| compound | space group | system | method | ionization potential [eV] |
|---|---|---|---|---|
| O₇PbTi₃ (10-1) surface | P2₁/m, No. 11 | - | ML-DFT (r2SCAN) | 5.9 |
| GeMoO₄ (110) surface | P-1, No. 2 | - | ML-DFT (r2SCAN) | 6.0 |
| K2ScGaO4 | P2/m | (11-1) surface | ML-DFT (r2SCAN) | 3.9 |
| lanthanum selenate (La₂(SeO₄)₃) | C2/c, No. 15 | (20-1) surface | ML-DFT (r2SCAN) | 8.0 |
| La2PdSe3 | Pnma | (010) surface | ML-r²SCAN+rVV10 | 4.5 |
| BaKNbO₆Pt (112) surface | Pc, No. 7 | - | ML-r²SCAN+rVV10 | 5.5 |
| ordered Mg₀.₅Cd₀.₅SiP₂ (100) surface | I-4, No. 82 | - | ML-r²SCAN+rVV10 | 5.3 |
| CaSe2 | Pa-3 | (100) surface | ML-r²SCAN+rVV10 | 5.4 |
| ZnBeS2 | Pmn21 | (100) surface | ML-DFT (r2SCAN) | 6.5 |
| Ba₆Ga₃IrO₁₅Sc₂ (0001) surface | P-6m2, No. 187 | - | ML-DFT (r2SCAN) | 3.1 |
| Li4MnSnSe4 | Pnma | (101) surface | ML-r²SCAN+rVV10 | 4.5 |
| Al₂B₂CoMgO₈ (001) surface | P1, No. 1 | - | ML-DFT (r2SCAN) | 5.1 |
| Mg2Mn3O8 | P4332 | (100) surface | ML-r²SCAN+U | 6.3 |
| Ba3Li2Te6 | R-3c | (11-20) surface | ML-DFT (r2SCAN) | 3.9 |
| Cu2Be13S14 | P3m1 | (11-20) surface | ML-r²SCAN+rVV10 | 5.3 |
| SnF4 | I4/mmm | (107) surface | ML-r²SCAN+rVV10 | 10.3 |